A fitted model's guesses (not simulated directly):

ML-r2SCAN run on orthorhombic O5Pa2 (space group Pmmn), at 300 K finished: lattice thermal conductivity κl in the absence of isotopic disorder = 6.3 W/mK
ML-r2SCAN run on crystalline WZrC2 on amorphous Al2O3 (remark: a learned potential made the glass; this method failed a lab check) finished: effective work function (EWF) = 3.86 eV
ML-HSE06 run on monoclinic KO10Tl7U2 (space group Pm), Sr substituting for U (remark: further charges may be stable) finished: acceptor ionization energy (0/-1) = 0.33 eV
ML-r2SCAN run on V3Ba on amorphous ZrO2 (remark: a learned potential made the glass) finished: unrelaxed Wad = 2.59 J/m2
ML-HSE06 run on La8Al7IrSe24 (space group P-1) finished: estimated VBM–CBM gap = 2.21 eV
an ML model of a learned potential run on amorphous Ge91Al9 oxide finished: density = 3.11 g/cm³
ML-RPBE run on monoclinic Ca3Pd12Pt10Si8Th2(100) surface (space group P2/m) finished: RPBE ΔE_ads(*S) = -1.68 eV
ML-r²SCAN with HSE06 band edges run on Al4CO4 (space group Cmc21), C on O's site (remark: further charges may be stable) finished: trap level Et − Ev (+1/0) = 1.94 eV
ML-r2SCAN run on monoclinic Ca2NaO6Os(10-2) surface (space group P21/c) finished: E_surf = 0.83 J/m2
ML-r²SCAN+rVV10 run on Cr2Se3 (space group P21/c), neutral Se vacancy, Se-rich finished: formation enthalpy = 2.58 eV
ML-r²SCAN+rVV10 with HSE06 band edges run on 1T-PtTe2 (0001) contact to tetragonal Bi2O2Se (103) (remark: this method failed a lab check) finished: n-type barrier height = -0.10 eV
ML-r²SCAN+rVV10 run on rhombohedral Bi2Ge3Te6 (space group R3m), neutral Te vacancy defect, Te-rich finished: formation enthalpy = 1.51 eV
ML-r2SCAN run on Co4IrPt4 (space group Cmmm) finished: shear modulus G = 101 GPa
ML-PBEsol run on tetragonal AgFe2Os3PtSrZr (space group P4/nmm) finished: estimated VBM–CBM gap = 0.00 eV
an ML model of the study of adsorption in HSE06 (starting from r²SCAN's structures) run on tetragonal PaSc(110) surface (space group P4/mmm) finished: adsorption energy E_ads of H at the HSE06 level = -0.95 eV
ML-r²SCAN with HSE06's shift run on a-Al37.9Zr8.3O14.5N39.3 (remark: a learned potential made the glass; this method failed a lab check) finished: estimated Tauc bandgap Eg = 3.60 eV
ML-r²SCAN with HSE06 band edges run on MgIn on O-terminated diamond(001) (remark: this method failed a lab check) finished: n-type barrier height = 4.18 eV
ML-HSE06 run on trigonal CsInMgSb2 (space group P3221) finished: estimated VBM–CBM gap = 0.94 eV
ML-HSE06 run on rhombohedral AgGaO2 (space group R-3m), C substituting for O (remark: further charges may be stable) finished: acceptor ionization energy (0/-1) = 1.68 eV
ML-HSE06 run on triclinic C7H14CaGa2O11P2 (space group P-1) finished: estimated VBM–CBM gap = 6.55 eV
ML-r2SCAN run on hexagonal MgO11Ta4(11-22) surface (space group P6322) finished: E_surf = 1.26 J/m2
ML-r2SCAN run on orthorhombic IrPSi (space group Pmn21) finished: formation energy from the elements = -0.65 eV/atom
an ML model of the study of a defect (r²SCAN, against HSE06's band edges) run on rhombohedral Ga4HgSb4Te (space group R3m), interstitial H atom (remark: further charges may be stable) finished: mid-gap defect formation energy in the most favourable chemical-potential limit = 1.64 eV
ML-r²SCAN+rVV10 run on orthorhombic AgBi5Ga5La5Mg (space group Pmmm) finished: formation energy from the elements = -0.71 eV/atom